Learned estimates of DFT results for real and hypothetical materials (not calculations)

According to ML-r2SCAN, Sr2ZnGe2Se7 (P-421m) has a ΘD of 220 K.

At the ML-r²SCAN+rVV10 level, La6Ge2SbTe3 (C2/m, no. 12) shows a ΘD of 242 K.